Formula; Space group; System; Theory; Antisite pair formation energy (nearby sites) [eV]
cubic AuNi₃H; No. 221; Au–H antisite pair, charge: 0; ML-DFT-r2SCAN; 1.10
monoclinic SnSc₈Si₇O₂₈; No. 8; Sn–Sc antisite pair, charge: 0; ML-DFT-r2SCAN; 0.61